Machine-learning estimates, not calculations

| compound | theory | remark | ideal work of separation [J/m^2] |
|---|---|---|---|
| lanthanum dihydride (110) [Fm-3m]/titanium nickel tin (110) [F-43m] | estimated r²SCAN+rVV10 | this method failed a lab check: work of separation | 2.43 |
| titanium diboride (10-11) [P6/mmm]/tin (101) [I4_1/amd] | estimated r²SCAN+rVV10 | - | 1.96 |
| I41/amd Mo2N(001) on F-43m NbRuSb(110) | estimated r²SCAN+rVV10 | this method failed a lab check: work of separation | 3.01 |
| NaInSe2 (01-12) [R-3m]/K2PtS2 (011) [Immm] | estimated r²SCAN+rVV10 | - | 0.27 |
| Fm-3m Al(110) on F-43m LiZnP(110) | estimated r²SCAN+rVV10 | this method failed a lab check: work of separation | 1.08 |
| Pt6Si5 (001) [P2_1/m]/IrGe4 (0001) [P3_121] | estimated r²SCAN+rVV10 | - | 2.63 |
| gadolinium indate (10-10) [P6_3cm]/yttrium indium oxide (10-10) [P6_3cm] | estimated r²SCAN+rVV10 | - | 3.11 |
| Ni(111) on TaC(001) (rock salt structure) | estimated r²SCAN+rVV10 | this method has passed no lab check, and failed one on pairs that react | 3.27 |
| niobium phosphide (001) [I4_1md]/potassium tetrachloropalladate(II) (001) [P4/mmm] | estimated r²SCAN+rVV10 | this method failed a lab check: work of separation | 2.22 |
| cadmium sulfide (0001)A [P6_3mc]/aluminum arsenide (111)A [F-43m] | estimated r²SCAN+rVV10 | - | 1.41 |
| R-3m Sr2NI(0001) on F-43m ZnSe(110) | estimated r²SCAN+rVV10 | - | 0.19 |
| gallium (010)–berlinite-type gallium phosphate (01−12) interface | estimated r²SCAN+rVV10 | this method failed a lab check: a work of adhesion's change between two substrates | 1.08 |
| tantalum disilicide (10-11) [P6_422]/aluminum fluoride (01-12) [R-3c] | estimated r²SCAN+rVV10 | this method failed a lab check: work of separation | 0.52 |
| Hf5Te4 (110) [I4/m]/lead (100) [Fm-3m] | estimated r²SCAN+rVV10 | - | 0.85 |
| PtSb (10-11) [P6_3/mmc]/tungsten ditelluride (001) [Pmn2_1] | estimated r²SCAN+rVV10 | - | 0.99 |
| LiRhO2 (10-14) [R-3m]/germanium dioxide (110) [P4_2/mnm] | estimated r²SCAN+rVV10 | - | 1.39 |